# Approximate values from a learned model for materials that may not exist (not calculations)

ML-r2SCAN with hybrid band edges run on amorphous Mg0.8Ge0.2O1.2 on GaSb (remark: a learned potential made the glass; this method failed a lab check) finished: electron injection barrier = 1.66 eV
ML-r2SCAN with HSE06's shift run on amorphous Ge38Sb21Ga41 (remark: a learned potential made the glass; this method failed a lab check) finished: estimated Tauc band gap = 0.47 eV